Estimates for ideal, clean interfaces

Pt(100)/RbDyO2(10-11) interface by ML-predicted r²SCAN+rVV10 (remark: this method failed a lab check: work of separation) -> work of separation W_sep 0.8 J/m^2
LaPd3(110)/Gd2Ti2O7(110) interface by ML-predicted r²SCAN+rVV10 (remark: this method failed a lab check: work of separation) -> work of separation W_sep 1.4 J/m^2
Nb3Pt(111)/Ni3Si(111) interface by ML-predicted r²SCAN+rVV10 -> work of separation W_sep 4.2 J/m^2
Y2BiO2(103)/ZrSe3(001) interface by ML-predicted r²SCAN+rVV10 (remark: this method failed a lab check: work of separation) -> work of separation W_sep 0.7 J/m^2